{"formula": "film of V3Pd on 4H-SiC(000-1)", "xc": "ML-r2SCAN with HSE06 band edges", "remark": "this method failed a lab check", "electron barrier [eV]": 1.23}
{"formula": "film of niobium monoxide on Cd2SeTe(001)", "xc": "ML-r2SCAN with HSE06 band edges", "remark": "this method failed a lab check", "electron barrier [eV]": 0.11}
{"formula": "film of niobium nitride on Cd2SeTe(110)", "xc": "ML-r2SCAN with HSE06 band edges", "remark": "this method failed a lab check", "electron barrier [eV]": -0.02}
{"formula": "film of MgAu on 6H-SiC(0001)", "xc": "ML-r2SCAN with HSE06 band edges", "remark": "this method failed a lab check", "electron barrier [eV]": 1.21}
{"formula": "film of vanadium aluminum carbide on aluminum arsenide (110)", "xc": "ML-r2SCAN with HSE06 band edges", "remark": "this method failed a lab check", "electron barrier [eV]": 0.59}
{"formula": "film of TaV2 on germanium(111)", "xc": "ML-r2SCAN with HSE06 band edges", "remark": "this method failed a lab check", "electron barrier [eV]": 0.55}
{"formula": "film of tantalum diboride on H-terminated diamond(111)", "xc": "ML-r2SCAN with HSE06 band edges", "remark": "this method failed a lab check", "electron barrier [eV]": 4.87}
{"formula": "film of NbIr on AlGaAs2(001)", "xc": "ML-r2SCAN with HSE06 band edges", "remark": "this method failed a lab check", "electron barrier [eV]": 0.81}